Properties predicted by machine learning for known or invented materials (not first-principles results)

With ML-r²SCAN, we obtain for the (1 0 0) face of CrO$_3$ (chromium trioxide) [P$\bar{1}$, triclinic] (from the bulk band edges) an ionization potential (IP) of 8.8 eV.